# Approximate values from a learned model for real and hypothetical materials

When LiTl2ZnMoF12 [Cmcm] is calculated with ML-r2SCAN+U and HSE06, the ε_inf is 2.61.